Machine-learning estimates for possibly hypothetical materials (not first-principles results):

When Os2NbSiO (#63) is calculated with ML-r2SCAN meta-GGA, the shear modulus is 101 GPa.

We ran ML-r2SCAN meta-GGA on MnAl2Si2 (#107) and found that its shear modulus is 80 GPa.

When Mn3Sn5P7W4O43 (#1) is calculated with ML-r2SCAN+U, the shear modulus is 45.6 GPa.

When Sr2InPPdAu2 (R-3m) is calculated with ML-DFT (PBEsol), the shear modulus is 23.7 GPa.

We ran ML-r2SCAN meta-GGA on Nb5BaKO9 (#99) and found that its shear modulus is 110 GPa.

When MnPtHfO6 (P42nm) is calculated with ML-r2SCAN+U, the shear modulus is 95 GPa.

We ran ML-r2SCAN meta-GGA on ZnCuPd6 (#123) and found that its shear modulus is 44.3 GPa.

When Sr12Y4Sc3Zn2Pd4 (P2) is calculated with ML-r2SCAN meta-GGA, the shear modulus is 11.4 GPa.

When TiHf2B2 (#71) is calculated with ML-r2SCAN meta-GGA, the shear modulus is 129 GPa.

When ScAgTe2 (#166) is calculated with ML-r2SCAN meta-GGA, the shear modulus is 17.8 GPa.

When Y3NTe3 (#44) is calculated with ML-r2SCAN+rVV10, the shear modulus is 24.2 GPa.

We ran ML-r2SCAN meta-GGA on Zr2TlO2 (#139) and found that its shear modulus is 60 GPa.

We ran ML-r2SCAN+rVV10 on Ga6MoO12 (#1) and found that its shear modulus is 72 GPa.

We ran ML-r2SCAN+rVV10 on ZnHSb (#24) and found that its shear modulus is 18.3 GPa.

We ran ML-r2SCAN meta-GGA on Ba3Ge4H2 (#15) and found that its shear modulus is 20.1 GPa.

When Cd2Cr2Sr3Te4O16 (#174) is calculated with ML-r2SCAN+U, the shear modulus is 29.6 GPa.

We ran ML-r2SCAN meta-GGA on CuInMgLa (#47) and found that its shear modulus is 27.4 GPa.

We ran ML-r2SCAN meta-GGA on Ag5CrF8 (P21/c) and found that its shear modulus is 8.8 GPa.

When PdNiY2C (#123) is calculated with ML-r2SCAN meta-GGA, the shear modulus is 53 GPa.

We ran ML-r2SCAN meta-GGA on Hg3AgSbO6 (#167) and found that its shear modulus is 19.8 GPa.

When MnFr4H6 (#167) is calculated with ML-r2SCAN+U, the shear modulus is 7.0 GPa.

When Ba2Sr4Zn8Pd (Cmmm) is calculated with ML-r2SCAN meta-GGA, the shear modulus is 12.5 GPa.

When Na2Co2C12O12·2H2O (P21/c) is calculated with ML-r2SCAN meta-GGA, the shear modulus is 18.0 GPa.

When RuOsCa4Se4O4 (#160) is calculated with ML-r2SCAN meta-GGA, the shear modulus is 34.7 GPa.